Surrogate-model predictions

Within estimated DFT-HSE06, Ti at the Si position complexed with Zr at the Si position (Ti_Si–Zr_Si) in beta-trisilicon tetranitride (space group No. 176) is found to have a binding energy (positive if they attract) (Ti_Si(-1) + Zr_Si(-2) → Ti_Si–Zr_Si(-3)) of -0.39 eV.
Within estimated DFT-HSE06, W on In's site next to W on In's site in bixbyite In2O3 (space group Ia-3) is found to have a binding energy (positive if they attract) (W_In(+3) + W_In(+3) + e⁻ → W_In–W_In(+5)) of -1.73 eV.
Within ML-predicted DFT-HSE06, B at the Ga position complexed with Lu at the Ga position (B_Ga–Lu_Ga) in hexagonal gallium mononitride is found to have a binding energy (positive if they attract) (between neutral defects) of 0.3 eV.
As at the O position complexed with Sc at the Hf position (As_O–Sc_Hf) in monoclinic hafnium(IV) oxide (space group No. 14) was studied in ML-predicted DFT-HSE06, where its binding energy (positive if they attract) (As_O(+7) + Sc_Hf(-1) → As_O–Sc_Hf(+6)) equals 2.25 eV.